Rough figures, taken from calculations and perturbed at random

With approximate HSE06, we obtain for a complex of Ga occupying one As site and interstitial H at nearest-neighbour separation in cubic GaAs a charge-conserving binding energy for Ga_As(0) + H_i(+1) → Ga_As–H_i(+1) of 0.83 eV.

With approximate HSE06, we obtain for La on Zr's site next to interstitial H in zircon-type ZrSiO4 a binding energy (positive if they attract) (La_Zr(-1) + H_i(+1) → La_Zr–H_i(0)) of 1.12 eV.

Calculations on the Ge monovacancy as a nearest neighbour of substitutional Al on the Ge site in germanium with approximate HSE06 (remark: Al_Ge–v_Ge(-2) may not be converged) yield a charge-neutral pair binding energy of 0.11 eV.

With approximate HSE06, we obtain for Ta on the Hf sublattice in the first coordination shell of the Zr-on-Hf substitution in monoclinic HfO2 in P21/c a charge-conserving binding energy for Ta_Hf(-1) + Zr_Hf(0) → Ta_Hf–Zr_Hf(-1) of 0.51 eV.

With approximate HSE06, we obtain for the C_Si-F_i pair in 4H-SiC in P63mc (remark: the host may rearrange around C_Si–F_i(+1); C_Si–F_i can rearrange into a lower defect) a fixed-charge binding energy for C_Si(0) + F_i(+1) → C_Si–F_i(+1) of 1.16 eV.

Calculations on a nearest-neighbor pair of zinc at an indium site and a N_O substitution in bixbyite In2O3 with approximate HSE06 yield a binding energy for E_F pinned at mid-gap of 2.52 eV.

With approximate HSE06, we obtain for a B_N substitution next to beryllium in place of one boron atom in h-BN a binding energy (Fermi level at mid-gap) of 0.46 eV.

With approximate HSE06, we obtain for a complex of substitutional C on the Al sublattice and C in place of one Al atom in α-Al2O3 an equilibrium binding energy at the valence band's top of 0.31 eV.